ML-r2SCAN+rVV10 predicts that TiC2N2O2 [P2/m] has an estimated band gap Eg of 1.17 eV. ML-r2SCAN+U gives La8W7O24 [P-1] an estimated band gap Eg of 1.45 eV.